# Estimates from a network trained on simulations for known or invented materials (not first-principles results)

formula  system  theory  four-phonon share of heat-carrying phonon scattering in per cent
K2NiF4-type MnSr₂O₄  at a temperature of 300 K  ML-r²SCAN  6.2